Surrogate-model predictions for possibly hypothetical materials.

ML-r2SCAN run on tetragonal Mn4Al2Zn3CrIn6 (P4mm) finished: bulk modulus (K) = 68 GPa
ML-r2SCAN run on monoclinic Y2Ti6Ni (C2/m) finished: bulk modulus (K) = 83 GPa
ML-r2SCAN run on hexagonal MnFe6Al6 (P6/mmm) finished: bulk modulus (K) = 130 GPa
ML-r2SCAN run on orthorhombic WMnZr (Pnma) finished: bulk modulus (K) = 151 GPa
ML-r²SCAN+rVV10 run on Ag2InGaSe4 (I-4) finished: bulk modulus (K) = 57 GPa
ML-r²SCAN+rVV10 run on Ba3AlN3 (P21/c) finished: bulk modulus (K) = 62 GPa
ML-r2SCAN run on monoclinic Sr2Ta2Ir3Rh9 (C2/m) finished: bulk modulus (K) = 180 GPa
ML-r2SCAN run on rhombohedral Ca2Ni3Ir (R-3m) finished: bulk modulus (K) = 120 GPa
ML-r2SCAN run on tetragonal Se5GaGe2 (I4/mcm) finished: bulk modulus (K) = 20 GPa
ML-r2SCAN run on hexagonal ZrMoCu6 (P-6m2) finished: bulk modulus (K) = 164 GPa
ML-r2SCAN run on monoclinic Sr8AuAl2 (C2/m) finished: bulk modulus (K) = 20 GPa
ML-r²SCAN+U run on triclinic ZnV2O4 (P1) finished: bulk modulus (K) = 189 GPa
ML-r2SCAN run on tetragonal LaZr4Zn5 (P4/mmm) finished: bulk modulus (K) = 96 GPa
ML-r2SCAN run on orthorhombic Y9Cr2Ni4Pd12 (Cmmm) finished: bulk modulus (K) = 111 GPa
ML-r2SCAN run on tetragonal Y2TaFe4Si3 (P-4m2) finished: bulk modulus (K) = 126 GPa
ML-r2SCAN run on orthorhombic HfNiRhCu (Pmmm) finished: bulk modulus (K) = 200 GPa
ML-r2SCAN run on cubic Tl2Si3Ge3O (Fm-3m) finished: bulk modulus (K) = 62 GPa
ML-r2SCAN run on rhombohedral Ba6LaHfZr4O13 (R3m) finished: bulk modulus (K) = 117 GPa
ML-r²SCAN+U run on MgZr3HfO8 (Cm) finished: bulk modulus (K) = 159 GPa
ML-r2SCAN run on AcAl6Sn5Pt (P4/mmm) finished: bulk modulus (K) = 69 GPa
ML-r2SCAN run on monoclinic TmMnIrGe2 (Pm) finished: bulk modulus (K) = 124 GPa
ML-r2SCAN run on Sr6ZrVN (I41/amd) finished: bulk modulus (K) = 26 GPa
ML-r2SCAN run on monoclinic V5FeSn2Mo3Rh (Pm) finished: bulk modulus (K) = 179 GPa
ML-r²SCAN+rVV10 run on rhombohedral MgAsSe (R3m) finished: bulk modulus (K) = 51 GPa
ML-r²SCAN+rVV10 run on monoclinic BaLiAuGeS4 (C2) finished: bulk modulus (K) = 35 GPa
ML-r2SCAN run on tetragonal Ba3Ru2S7 (I4/mmm) finished: bulk modulus (K) = 69 GPa
ML-r2SCAN run on Sc2Mg4PtAg (Amm2) finished: bulk modulus (K) = 68 GPa
ML-r2SCAN run on Ti2CuIn (P4/mmm) finished: bulk modulus (K) = 116 GPa
ML-r²SCAN+U run on orthorhombic CuYCr2O8 (F222) finished: bulk modulus (K) = 100 GPa
ML-r2SCAN run on tetragonal Hf2WSc (P4/mmm) finished: bulk modulus (K) = 110 GPa
ML-r2SCAN run on hexagonal SmFe8Co2B10 (P63mc) finished: bulk modulus (K) = 210 GPa
ML-r²SCAN+U run on orthorhombic In2Mg2O5 (Pbam) finished: bulk modulus (K) = 149 GPa